# Properties predicted by machine learning

Within ML-r²SCAN with HSE06 band edges, silicon replacing gallium (Si_Ga) in tetragonal GaCuSr₂O₃S in P4/nmm (growth conditions giving the lowest defect formation energy) (remark: further charges may be stable) is found to have a defect formation energy at mid-gap of 2.44 eV.

the AgMg(110)/Sr-terminated orthorhombic perovskite-type SrSnO₃(010) interface was studied in ML-r²SCAN+rVV10 with HSE06 band edges, where its ΦBn equals 0.19 eV.

Within ML-DFT-r2SCAN, the tetragonal Ba₄FeTiSi₂(112) surface in P4/mmm is found to have an E_vac − EF of 2.18 eV.

amorphous Ga₀.₂₆As₀.₁₆S₀.₅₈ was studied in an ML model of a learned potential, where its mass density ρm equals 3.23 g/cm^3.

Within ML-r²SCAN+rVV10 with HSE06 band edges, Pbcm PbO(100) on top of Fd3̄m Gd₂Ti₂O₇(100) (remark: 4f levels left out) is found to have a ΔEv (film relative to the substrate) of 1.35 eV.

Within ML-DFT-r2SCAN, Sr7Be3Ge6Pd6O34 in P-1 (remark: without LO-TO splitting) is found to have a highest Γ-point phonon frequency of 892 cm⁻¹.

Within ML-HSE06+SOC, the GaP₁₋ₓSbₓ (x = 0.5)/Si₁₋ₓGeₓ (x = 0.40625) heterojunction, (001) orientation, at the in-plane lattice constant of Zn₀.₁₂₅Cd₀.₈₇₅Se (remark: this method failed a lab check) is found to have a ΔEc (second layer relative to the first layer) of -0.61 eV.

Within ML-DFT-r2SCAN, the amorphous SiO₂/HfO₂ interface modified by an oxide layer of 50 at.% Ac and 50 at.% Tl on a cation basis (remark: a learned potential made the glass; this method failed a lab check; the HfO2 is largely crystalline) is found to have a Vth shift of -0.909 V.